Estimated by a model fitted to DFT

## fcc Ag(111) on rhombohedral B13C2(01-12)
ML-r2SCAN+rVV10 results
work of separation: 2.34 J/m²

## rhombohedral MoB2(10-14) on hexagonal Co(10-11)
ML-r2SCAN+rVV10 results
work of separation: 4.45 J/m²

## Pnnm NiSb2(110) on I4/mmm La2O2Te(102)
ML-r2SCAN+rVV10 results
remark: this method failed a lab check: work of separation
work of separation: 0.65 J/m²

## CuAu(101) on Pt-ended PtCoO2(0001) (delafossite structure)
ML-r2SCAN+rVV10 results
remark: this method has passed no lab check, and failed one on pairs that react
work of separation: 4.22 J/m²

## fcc Al(111) on cubic ZnS(110)
ML-r2SCAN+rVV10 results
remark: this method failed a lab check: work of separation
work of separation: 0.53 J/m²

## cubic YB12(111) on hexagonal HfB2(0001)
ML-r2SCAN+rVV10 results
work of separation: 8.73 J/m²

## rhombohedral BiI3(01-12) on cubic AlP(110)
ML-r2SCAN+rVV10 results
work of separation: 0.45 J/m²

## Fm-3m RbCl(100) on P4/nmm BaHBr(001)
ML-r2SCAN+rVV10 results
work of separation: 0.34 J/m²

## Fm-3m Pt(111) on R-3m BaGeF6(10-10)
ML-r2SCAN+rVV10 results
remark: this method failed a lab check: work of separation
work of separation: 0.34 J/m²

## orthorhombic TlF(100) on orthorhombic AlInN2(010) [wurtzite (10-10)]
ML-r2SCAN+rVV10 results
work of separation: 0.67 J/m²

## trigonal Ti2O(0001) on ferroelectric orthorhombic HfO2(210)
ML-r2SCAN+rVV10 results
remark: this method failed a lab check: work of separation
work of separation: 2.63 J/m²

## fcc Ag(111) on β-Mo2N(101)
ML-r2SCAN+rVV10 results
work of separation: 2.84 J/m²

## CrB-type TaB(010) on AuCu3-type TmIn3(110)
ML-r2SCAN+rVV10 results
work of separation: 3.49 J/m²

## AlB2-type ThNi2(0001) on cementite-type Cr3C(010)
ML-r2SCAN+rVV10 results
work of separation: 5.53 J/m²

## Pm-3m YbPd(110) on Ia-3 Lu2O3(110)
ML-r2SCAN+rVV10 results
remark: this method failed a lab check: work of separation
work of separation: 1.53 J/m²

## cubic YB6(110) on tetragonal SnO2(100)
ML-r2SCAN+rVV10 results
remark: this method failed a lab check: work of separation
work of separation: 2.3 J/m²

## orthorhombic IrGe(011) on anti-ThCr2Si2-type Gd2BiO2(001)
ML-r2SCAN+rVV10 results
work of separation: 2.71 J/m²

## tetragonal MoO2(101) on CaCu5-type ThIr5(10-10)
ML-r2SCAN+rVV10 results
work of separation: 2.88 J/m²

## rhombohedral RbHoSe2(0001) on rhombohedral InSe(0001)
ML-r2SCAN+rVV10 results
work of separation: 0.26 J/m²

## F-43m TiPtGe(110) on R-3c LaAlO3(10-14)
ML-r2SCAN+rVV10 results
work of separation: 2.02 J/m²

## rhombohedral HgIn(01-12) on tetragonal TaMoN(001)
ML-r2SCAN+rVV10 results
work of separation: 1.3 J/m²

## hexagonal Ti2AlC(0001) on palmierite-type Ba3P2O8(0001)
ML-r2SCAN+rVV10 results
remark: this method failed a lab check: work of separation
work of separation: 0.44 J/m²

## Hf(0001) on N-ended Ta2N(0001) (ε-Fe2N structure)
ML-r2SCAN+rVV10 results
remark: this method has passed no lab check, and failed one on pairs that react
work of separation: 5.42 J/m²

## rosiaite-type PbSb2O6(10-12) on rhombohedral CaCN2(01-12)
ML-r2SCAN+rVV10 results
work of separation: 1.05 J/m²